Surrogate-model predictions

- TiB2 (10-11) on Bi2O2Se (101): estimated r2SCAN+rVV10 (remark: this method failed a lab check: work of separation) work of separation per unit area 0.82 J/m²
- Pm-3m TmIn3(100) on Im-3m Ta(110): estimated r2SCAN+rVV10 work of separation per unit area 3.2 J/m²
- Ti2InN (0001) on rhombohedral Al2O3 (01-12): estimated r2SCAN+rVV10 (remark: this method failed a lab check: work of separation) work of separation per unit area 2.44 J/m²
- V3B4 (001) on LiF (100): estimated r2SCAN+rVV10 (remark: this method failed a lab check: work of separation) work of separation per unit area 0.56 J/m²
- Ir (100) on RuB2 (110): estimated r2SCAN+rVV10 work of separation per unit area 5.2 J/m²
- P4/mmm PdHg(110) on I4/mcm Ta2Ni(110): estimated r2SCAN+rVV10 work of separation per unit area 3.57 J/m²
- Ta2N (10-10) on RuB2 (001): estimated r2SCAN+rVV10 work of separation per unit area 4.23 J/m²
- TiAl (101)/Si-ended Mo3Si (110) (A15 type) interface: estimated r2SCAN+rVV10 (remark: this method has passed no lab check, and failed one on pairs that react) interface separation energy 3.56 J/m²
- ScPt (111) on GaAs (111)A: estimated r2SCAN+rVV10 (remark: this method failed a lab check: work of separation) work of separation per unit area 2.25 J/m²
- Fm-3m NiSi2(110) on P42/mnm MgF2(100): estimated r2SCAN+rVV10 (remark: this method failed a lab check: work of separation) work of separation per unit area 0.26 J/m²
- Fm-3m SrF2(110) on Amm2 BaTiO3(010): estimated r2SCAN+rVV10 work of separation per unit area 0.91 J/m²
- Hf2S (0001) on ZnSe (100): estimated r2SCAN+rVV10 (remark: this method failed a lab check: work of separation) work of separation per unit area 2.42 J/m²
- CaMoO4 (001) on TcP3 (100): estimated r2SCAN+rVV10 work of separation per unit area 0.42 J/m²
- YAg (100) on SrNbO3 (101): estimated r2SCAN+rVV10 work of separation per unit area 2.25 J/m²
- Gd2BiO2 (001) on FePd (101): estimated r2SCAN+rVV10 work of separation per unit area 3.05 J/m²
- NdHg (100) on TiTc (111): estimated r2SCAN+rVV10 work of separation per unit area 3.66 J/m²